Learned estimates of DFT results for possibly hypothetical materials

LiBa3NbO6 in R-3c by ML-r²SCAN + SOC → k-linear conduction-band spin-splitting coefficient 0.0000 eV Å
Ti2NiRuSb2 in I-42d by ML-r²SCAN + SOC → k-linear conduction-band spin-splitting coefficient 0.0741 eV Å
Rb₂LiNbTe₄ in Fddd, orthorhombic by ML-r²SCAN + SOC → k-linear conduction-band spin-splitting coefficient 0.0000 eV Å
Sr2MgSb2 in P21/c by ML-r²SCAN + SOC → k-linear conduction-band spin-splitting coefficient 0.0000 eV Å
C₁₈H₂₆ in P-1, triclinic by ML-r²SCAN + SOC → k-linear conduction-band spin-splitting coefficient 0.0000 eV Å
C₁₅H₁₆ClNO₂S in P-1, triclinic by ML-r²SCAN + SOC → k-linear conduction-band spin-splitting coefficient 0.0000 eV Å
LiCd₂Ga₃Se₉ in I-42m, tetragonal by ML-r²SCAN + SOC → k-linear conduction-band spin-splitting coefficient 0.0760 eV Å
Ni2SnO4 in Ama2 by ML-r²SCAN + SOC → k-linear conduction-band spin-splitting coefficient 0.0519 eV Å